Rough figures, taken from calculations and perturbed at random

| crystal | case | method | remark | result |
|---|---|---|---|---|
| monoclinic HfO2 | single Lu atom replacing Hf and the Sn_Hf substitutional defect on neighbouring sites | approximate HSE06 | - | binding energy (positive if they attract) (Lu_Hf(0) + Sn_Hf(0) → Lu_Hf–Sn_Hf(0)) 0.29 eV |
| Hf0.5Zr0.5O2 in hafnia's polar orthorhombic form, with Hf and Zr in alternate (001) planes | substitutional C on the O site adjacent to Si at a site normally held by Hf | approximate HSE06 | the host may rearrange around C_O(+4) | equilibrium binding energy at mid-gap 3.24 eV |
| bixbyite In2O3 | N on O's site next to interstitial F | approximate HSE06 | N_O–F_i can rearrange into a lower defect; F_i can rearrange into a lower defect | association energy for N_O(-1) + F_i(-1) → N_O–F_i(-2) -0.32 eV |
| 2H-AlN | complex of the H_i defect and the Y-on-Al substitution at nearest-neighbour separation | approximate HSE06 | - | binding energy of the pair in charge state -1 0.14 eV |